formula	method	remark	n-SBH [eV]
Zr2Si on ZnO(000-1)	ML-r²SCAN with HSE06 band edges	this method failed a lab check	0.1